Learned estimates of DFT results for real and hypothetical materials

Calculations on an indium arsenide channel with a Si0.9B0.1O1.95 dielectric with ML-r2SCAN with hybrid band edges (remark: a learned potential made the glass; this method failed a lab check) yield a conduction band offset of Si0.9B0.1O1.95 with respect to InAs of 5.1 eV. With ML-r2SCAN with HSE06 band edges, we obtain for substitutional Y on the Sr site in Sr2GaGeN (space group P21/m) (in the growth that favours it most) (remark: further charges may be stable) a ΔHf (EF = E_VBM + Eg/2) of 0.6 eV. Calculations on Zn0.78W0.14Ge0.04Si0.04O1.36 glass with ML-r2SCAN+rVV10 (remark: a learned potential made the glass) yield a ΔEf of -1.8 eV per atom. With ML-RPBE, we obtain for the (031) surface of Sr2SnC3 (space group Pmmm) a *OH adsorption energy ΔE from RPBE of -1.0 eV. Calculations on bilayer NbFeTe4 with ML-r2SCAN+rVV10 (remark: this method failed a lab check) yield a work of adhesion (Wad) of 0.36 J m-2. With ML-r2SCAN+rVV10, we obtain for two-layer V2CS2 (remark: this method failed a lab check) a work of adhesion (Wad) of 0.40 J m-2. Calculations on V7Y3O24 (space group P1) with ML-r2SCAN+U yield a CBM effective mass of 18 mₑ. With ML-r²SCAN, we obtain for a dilute P solute in Y (space group Im-3m) a solution enthalpy referenced to the pure solute element of -2.2 eV. With ML-r²SCAN, we obtain for a neutral missing vanadium atom in Ti2V2C3 (space group C2/m) (V-rich) an E_f of 4.8 eV. Calculations on Ac3AuSiSe7 (space group P63) with ML-r2SCAN+rVV10 (remark: without LO-TO splitting) yield a maximum zone-center phonon frequency (no LO-TO splitting) of 423 1/cm. Calculations on the (110) surface of Ca8Rh (space group I4/mmm) with ML-r²SCAN yield a vacuum work function of 2.8 eV. Calculations on Li on Be's site in Cd3BeTe4 (space group I-42m) with ML-r2SCAN+rVV10 with HSE06 band edges (remark: further charges may be stable) yield a (0/-) charge transition level above the VBM of 0.1 eV. Calculations on non-crystalline B25Co25Fe36Ta14 with ML-r²SCAN (remark: a learned potential made the glass) yield a ΔEf of 0.0 eV per atom. Calculations on Sr3Mg6SiSn2O13 (space group Pmmm) with ML-HSE yield a predicted E_gap of 2.8 eV. Calculations on the Ru(C) alloy at 750 K with ML-r²SCAN yield a Gibbs free energy of grain boundary segregation of -1.1 eV. With ML-r²SCAN, we obtain for BiCa/zirconia (remark: a learned potential made the glass) a rigid work of separation of 2.0 J m-2.